crystal, space group, case, theory, remark, result
"a-Se-As-Ge (29 at.% As and 9 at.% Ge, balance Se)", -, -, an ML model of a learned potential, -, density ρ 4.13 g/cc
CsRb3Al2H2F8, Cc, -, ML-r²SCAN, -, estimated band gap 6.10 eV
(001) Ba8Ca3CoH23 surface, "P4/mmm, tetragonal", from the bulk band edges, ML-HSE, -, IP 3.16 eV
V8Fe2Si2Pb2O25, "C2/m, monoclinic", -, ML-r2SCAN+U, without LO-TO splitting, highest Γ-point phonon frequency 1040 1/cm